Estimates for ideal, clean interfaces

{"formula": "LiGa(111) on a ZrRh3(110) substrate", "xc": "ML-predicted r2SCAN+rVV10", "work of separation [J/m2]": 3.3}
{"formula": "Fm-3m LaMg3(111) on Fm-3m LuS(100)", "xc": "ML-predicted r2SCAN+rVV10", "work of separation [J/m2]": 1.3}
{"formula": "ZrSi(001) on a PrCd(100) substrate", "xc": "ML-predicted r2SCAN+rVV10", "work of separation [J/m2]": 2.2}
{"formula": "Ti5Te4(110) on a SrZn2As2(0001) substrate", "xc": "ML-predicted r2SCAN+rVV10", "remark": "this method failed a lab check: work of separation", "work of separation [J/m2]": 0.7}